{"compound": "Cs₅MnCl₈", "space_group": "Cmmm", "method": "ML-r²SCAN+U+rVV10 shifted to the HSE06 gap", "n(0)": 1.65}
{"compound": "La₂Ti₅O₁₃", "space_group": "Pba2", "system": "at 300 K", "method": "ML-r2SCAN meta-GGA", "anharmonic phonon linewidth as a percentage of phonon frequency (weighted by heat capacity)": 4.83}